Machine-learning estimates, not calculations

Within ML-HSE06, S on O's site next to interstitial C in α-quartz SiO2 (remark: shallow levels aren't counted) is found to have an energy of the +2/+1 transition above the valence band top of 2.37 eV. Within surrogate HSE06, P on Ti's site next to a vacancy of O in tetragonal SrTiO3 is found to have an equilibrium binding energy at the conduction band's bottom of 0.45 eV. Niobium substituting for silicon beside substitutional iodine on the oxygen sublattice in zircon (ZrSiO4) was studied in ML-estimated HSE06, where its reaction energy gain for I_O(+3) + Nb_Si(+1) → I_O–Nb_Si(+4) equals -0.24 eV. Within ML-HSE06, the nearest-neighbour configuration of a single B atom replacing Ga and the Cl_i defect in β-Ga2O3 (remark: shallow levels aren't counted) is found to have a E(+1/0) − E_VBM of 2.77 eV. The nearest-neighbour configuration of the O_C substitutional defect and a single In atom replacing C in cubic diamond (C) was studied in ML-estimated HSE06, where its binding energy (positive if they attract) (between neutral defects) equals 5.68 eV. Within ML-predicted HSE06, a nearest-neighbor pair of interstitial lithium and fluorine replacing a sulfur atom in 2H-MoS2 (P63/mmc) is found to have a pair binding energy for a Fermi level at mid-gap of 0.07 eV. Within ML-estimated r2SCAN, Sr_i [+2] in bulk 2H-WS2 is found to have a migration barrier of 1.59 eV. Diffusing H interstitials in charge state -1 in InGaZnO4 (ordered crystalline) was studied in ML-estimated r2SCAN, where its hopping barrier for long-range diffusion equals 0.84 eV. A complex of Ti replacing a Hf atom and Zn replacing a Zr atom in Hf0.5Zr0.5O2 in hafnia's polar orthorhombic form, with Hf and Zr in alternate (001) planes was studied in estimated HSE06 (remark: shallow levels aren't counted), where its transition level above valence band (-2/-3) equals 4.11 eV. The nearest-neighbour pair of the Al-on-Zr substitution and Cu occupying one Zr site in monoclinic ZrO2 was studied in estimated HSE06, where its complex binding energy for total charge -3 equals 0.22 eV. Within ML-estimated HSE06, Ba substituting for Ga and Ca occupying one Ga site on neighbouring sites in wurtzite GaN is found to have a binding energy (positive if they attract) (between neutral defects) of 0.88 eV. Within ML-estimated HSE06, the Ta_Si substitutional defect and one Hf atom in place of a host Si atom on neighbouring sites in β-Si3N4 (remark: shallow levels aren't counted) is found to have a thermodynamic charge transition level (0/-1) from the valence band of 4.14 eV. Within ML-predicted HSE06, the Cd_C-Ti_Si pair in 4H-SiC (P63mc) (remark: shallow levels aren't counted) is found to have a transition level above valence band (0/-1) of 1.51 eV. Within ML-predicted HSE06, Ca on Ge's site next to N on O's site in tetragonal GeO2 is found to have an association energy for Ca_Ge(0) + N_O(0) → Ca_Ge–N_O(0) of 0.97 eV. Ti migration by the vacancy mechanism in ZnS (F-43m) (zinc-blende, on Zn's site, paired with a vacancy of Zn, charge -1) was studied in estimated r2SCAN, where its migration energy equals 1.57 eV. Within ML-estimated HSE06, a vacancy on the O site beside Ge in place of one Ti atom in rutile TiO2 (P42/mnm) is found to have a binding energy (positive if they attract) (Ge_Ti(0) + v_O(+1) → Ge_Ti–v_O(+1)) of 0.06 eV. Within ML-estimated HSE06, substitutional In on the Si site paired with Pd substituting for Si at nearest-neighbour distance in silicon is found to have a binding energy for In_Si(-1) + Pd_Si(0) → In_Si–Pd_Si(-1) of 0.59 eV. Within ML-estimated HSE06, the nearest-neighbour pair of P at a site normally held by O and Al at a site normally held by Si in orthorhombic Si2N2O is found to have a binding energy (positive if they attract) (Al_Si(+1) + P_O(+2) → Al_Si–P_O(+3)) of 3.4 eV. A complex of C in place of one N atom and a Mn atom at an interstitial site in wurtzite AlN was studied in ML-predicted HSE06 (remark: shallow levels aren't counted), where its +2/+1 thermodynamic level (from VBM) equals 1.63 eV. Migration of interstitial zirconium in GaAs (F-43m) (zinc-blende, charge +4) was studied in estimated HSE06, where its energy barrier for diffusion (excluding formation) equals 2.28 eV. One Cl atom in place of a host O atom in the first coordination shell of the As_O substitutional defect in wurtzite ZnO was studied in ML-HSE06 (remark: shallow levels aren't counted), where its depth of the +1/0 level below the CBM equals 1.27 eV. Interstitial F next to interstitial Ni in ZnTe (F-43m) was studied in ML-HSE06, where its association energy for F_i(-1) + Ni_i(+2) → F_i–Ni_i(+1) equals 0.87 eV. Within estimated HSE06, F on O's site next to interstitial Cl in α-Al2O3 (R-3c) is found to have a binding energy (positive if they attract) (F_O(+1) + Cl_i(+2) → F_O–Cl_i(+3)) of -0.37 eV. Substitutional Y on the Hf site paired with one K atom in an interstitial position at nearest-neighbour distance in ferroelectric orthorhombic HfO2 was studied in ML-estimated HSE06, where its binding energy (positive if they attract) (between neutral defects) equals 5.47 eV.